{"formula": "monolayer ZrNCl on HfN(100)", "xc": "ML-r2SCAN+rVV10 with HSE06 band edges", "remark": "this method failed a lab check", "φBn [eV]": -0.2}
{"formula": "monolayer MoSSe (Se side down) on Nb(110)", "xc": "ML-r2SCAN+rVV10 with HSE06 band edges", "remark": "this method failed a lab check", "φBn [eV]": 0.9}
{"formula": "monolayer α-In2Se3 (octahedral In down) on IrO2(110)", "xc": "ML-r2SCAN+rVV10 with HSE06 band edges", "remark": "this method failed a lab check", "φBn [eV]": 0.1}
{"formula": "Sb (0001) contact to ML h-BN", "xc": "ML-r2SCAN+rVV10 with HSE06 band edges", "remark": "this method failed a lab check", "φBn [eV]": 3.1}
{"formula": "monolayer arsenene on Ga(010)", "xc": "ML-r2SCAN+rVV10 with HSE06 band edges", "remark": "this method failed a lab check", "φBn [eV]": 0.7}
{"formula": "ZrN (100) contact to ML InSe", "xc": "ML-r2SCAN+rVV10 with HSE06 band edges", "remark": "this method failed a lab check", "φBn [eV]": 0.3}
{"formula": "Bi (01-12) contact to ML MoSi2N4", "xc": "ML-r2SCAN+rVV10 with HSE06 band edges", "remark": "this method failed a lab check", "φBn [eV]": 0.4}
{"formula": "monolayer ZrS2 on VTe2", "xc": "ML-r2SCAN+rVV10 with HSE06 band edges", "remark": "this method failed a lab check", "φBn [eV]": 0.3}
{"formula": "AuAl2 (111) contact to ML SnS2", "xc": "ML-r2SCAN+rVV10 with HSE06 band edges", "remark": "this method failed a lab check", "φBn [eV]": 0.4}
{"formula": "VTe2 contact to ML WS2", "xc": "ML-r2SCAN+rVV10 with HSE06 band edges", "remark": "this method failed a lab check", "φBn [eV]": 1.1}
{"formula": "VN (100) contact to ML MoS2", "xc": "ML-r2SCAN+rVV10 with HSE06 band edges", "remark": "this method failed a lab check", "φBn [eV]": 0.2}
{"formula": "monolayer PtTe2 on RuAl(110)", "xc": "ML-r2SCAN+rVV10 with HSE06 band edges", "remark": "this method failed a lab check", "φBn [eV]": 1.0}